Surrogate-model predictions

ML-predicted HSE06 predicts that Mo on Ga's site next to interstitial Be in zinc-blende GaAs (F-43m) has a binding energy (positive if they attract) (Fermi level at the valence band's top) of -0.57 eV.

ML-HSE06 predicts that a vacancy on the In sublattice and a single Fe atom replacing Ga side by side in InGaZnO4 (P2/m) (an ordered alloy) has a binding energy (attraction positive) for Fe_Ga(0) + v_In(-3) → Fe_Ga–v_In(-3) of -0.03 eV.

ML-HSE06 predicts that a complex of the S vacancy and a Li interstitial in 2H-MoS2 (P63/mmc) has an equilibrium binding energy at the valence band's top of 0.27 eV.

surrogate HSE06 gives the nearest-neighbour configuration of W on the Hf sublattice and one W atom in place of a host Hf atom in monoclinic HfO2 (P21/c) a binding energy for all-neutral constituents of 0.17 eV.

estimated HSE06 predicts that a nearest-neighbor pair of Sn at a Si site and Mg at a Si site in beta-Si3N4 has a complex binding energy, Mg_Si(0) + Sn_Si(0) + h⁺ → Mg_Si–Sn_Si(+1) of 0.39 eV.

estimated HSE06 predicts that Na at an interstitial site in the first coordination shell of a single In atom replacing Al in wurtzite AlN has a E_B (neutral) of 0.14 eV.

ML-HSE06 gives Sb on In's site next to interstitial Mn in zinc-blende InP a defect-pair binding energy for Sb_In(+2) + Mn_i(+1) → Sb_In–Mn_i(+3) of -0.57 eV.

ML-predicted HSE06 gives Zn on the Ti sublattice adjacent to the Al_Ti substitutional defect in anatase TiO2 a binding energy (positive if they attract) (between neutral defects) of 0.7 eV.

ML-predicted HSE06 gives interstitial Cu next to interstitial N in silicon a binding energy for all-neutral constituents of 1.65 eV.

surrogate HSE06 predicts that an Al atom occupying a Si site paired with Zn replacing a C atom in 4H-SiC (P63mc) has a binding energy of the +1 complex of 1.55 eV.

ML-HSE06 predicts that the nearest-neighbour configuration of C substituting for O and an interstitial Li atom in low quartz (SiO2) has a charge-conserving binding energy for C_O(+2) + Li_i(+1) → C_O–Li_i(+3) of -1.64 eV.

ML-HSE06 gives a pair made of sodium at a substitutional site and interstitial vanadium in cubic diamond (carbon) a binding energy (positive if they attract) (Fermi level at the conduction band's bottom) of 3.28 eV.